According to ML-r²SCAN, AgPt2Si2 [I4/mmm] has a mean interband ε2 from 800 to 2500 nm of 19.8.
According to ML-r²SCAN, Mg8PdZn2 [C2/m] has a highest plasma frequency of 6.52 eV.